Q: What does ML-r²SCAN give for GaRhIr4 in C2/m?
A: The Fermi velocity vF (rms) is 3.75 ×10⁵ m/s.

Task: estimate the ML-r²SCAN result for Sc6Rh5Ir in Cmmm.
Answer: Fermi velocity vF (rms) 5.95 ×10⁵ m/s

Q: What does ML-r²SCAN give for Nb12SbAl3 in Pmmm?
A: The Fermi velocity vF (rms) is 2.17 ×10⁵ m/s.

Task: estimate the ML-r²SCAN result for Sr4Sc3Ga4Sb8Ir6 in P4/nmm.
Answer: Fermi velocity vF (rms) 4.25 ×10⁵ m/s

Q: What does ML-r²SCAN give for Y4Al4Fe51Ni17 in R3m?
A: The Fermi velocity vF (rms) is 2.59 ×10⁵ m/s.

Task: estimate the ML-r²SCAN result for Zr3Pt4In2 in C2/m.
Answer: Fermi velocity vF (rms) 3.59 ×10⁵ m/s

Q: What does ML-r2SCAN+rVV10 give for V2SbSe6 in C2/m?
A: The Fermi velocity vF (rms) is 2.68 ×10⁵ m/s.

Q: What does ML-r²SCAN give for La3Ni2Ge2 in Pbcm?
A: The Fermi velocity vF (rms) is 1.87 ×10⁵ m/s.

Task: estimate the ML-r²SCAN result for YZr2AlNiPd in P4/mmm.
Answer: Fermi velocity vF (rms) 3.09 ×10⁵ m/s

Q: What does ML-r²SCAN give for W3Pd4Ir2 in C2/m?
A: The Fermi velocity vF (rms) is 3.80 ×10⁵ m/s.

Task: estimate the ML-r2SCAN+rVV10 result for VSbP in R-3.
Answer: Fermi velocity vF (rms) 2.75 ×10⁵ m/s

Task: estimate the ML-r²SCAN result for WTiPd4Al2 in P-6m2.
Answer: Fermi velocity vF (rms) 3.31 ×10⁵ m/s

Q: What does ML-r²SCAN give for PdPtGa2 in P2_1?
A: The Fermi velocity vF (rms) is 6.13 ×10⁵ m/s.

Task: estimate the ML-r²SCAN result for La2Ru2Rh3Al4 in Fmmm.
Answer: Fermi velocity vF (rms) 3.35 ×10⁵ m/s

Q: What does ML-r²SCAN give for V6InGa in Pm-3?
A: The Fermi velocity vF (rms) is 1.60 ×10⁵ m/s.

Q: What does ML-r²SCAN give for Ca4Pd3Zn in Pmm2?
A: The Fermi velocity vF (rms) is 5.87 ×10⁵ m/s.

Q: What does ML-r²SCAN give for PdGa4Al in I422?
A: The Fermi velocity vF (rms) is 9.4 ×10⁵ m/s.

Q: What does ML-r²SCAN give for U2RhZn3 in R-3m?
A: The Fermi velocity vF (rms) is 2.34 ×10⁵ m/s.

Q: What does ML-r²SCAN give for BaRuAl4 in Pmma?
A: The Fermi velocity vF (rms) is 4.57 ×10⁵ m/s.

Q: What does ML-r²SCAN give for EuRu2Si2 in I4/mmm?
A: The Fermi velocity vF (rms) is 3.25 ×10⁵ m/s.

Task: estimate the ML-r²SCAN result for Ba2MgAu3Cu4 in P-4m2.
Answer: Fermi velocity vF (rms) 6.33 ×10⁵ m/s

Task: estimate the ML-r²SCAN result for CaZr2Ga6Cu6Te in P2/m.
Answer: Fermi velocity vF (rms) 5.23 ×10⁵ m/s

Q: What does ML-r²SCAN give for CoInGa2 in Cmcm?
A: The Fermi velocity vF (rms) is 5.13 ×10⁵ m/s.

Task: estimate the ML-r²SCAN result for Ga2CuAg28Sb in Amm2.
Answer: Fermi velocity vF (rms) 9.0 ×10⁵ m/s